Output of a DFT surrogate for materials that may not exist (not simulated directly):

ML-r2SCAN+rVV10 run on amorphous CaGaTe (atomic ratio Ca:Ga:Te = 12:5:83) (remark: a learned potential made the glass) finished: gravimetric density = 5.4 g/cc
ML-r2SCAN+rVV10 with HSE06 band edges run on hexagonal Cr2AlC(0001)/monoclinic Lu2WO6(001) (remark: this method failed a lab check) finished: Schottky barrier Φn = 0.9 eV
ML-r²SCAN run on Ag (space group Fm-3m), dilute P solute finished: impurity solution energy relative to its pure element = 0.8 eV
ML-r2SCAN+rVV10 run on cadmium beryllium selenide CdBe3Se4 (space group #121), neutral missing Se atom, in the selenium-rich limit finished: E_f = 3.4 eV
ML-r²SCAN run on LuOF (space group P21/c) finished: ε∞ = 3.2
ML-r2SCAN+rVV10 run on Bi (space group R-3m), dilute Sc solute finished: impurity solution energy relative to its pure element = -0.1 eV
ML-r²SCAN run on amorphous Si57In26Zr17 oxide (remark: a learned potential made the glass) finished: static dielectric constant = 9
ML-DD-RSH-CAM run on TaBa8Sb3O20 (space group #2), missing O atom (remark: further charges may be stable) finished: (+1/0) thermodynamic transition level above the valence band edge = 2.5 eV